Estimates, from a fitted model

Columns: ML-estimated bandgap [eV]; ML-estimated rigidity modulus [GPa]; ML-estimated Debye characteristic temperature [kelvin]; ML-estimated thermal conductivity [W m⁻¹ K⁻¹]
NaZn₀.₀₃Ba₀.₉₇Sb 1.03 18.1 199 1.09
Bi₃ReO₈ 2.14 34.8 249 1.22
Hf₀.₅Ti₀.₅S₃ 1.40 27.9 292 3.18
In0.62Ga0.38NO0.052 1.68 72 454 21.4
Rb₆In₇Ga₃Te₁₆Se₂ 1.48 10.5 141 0.480
Sr₂NdNbO₆ 3.88 63 418 1.82
Cu₁.₇₅Ag₀.₂₅ZnSnSe₄ 1.00 24.0 241 2.28
LiInGe₃Se₈ 2.21 14.2 198 0.85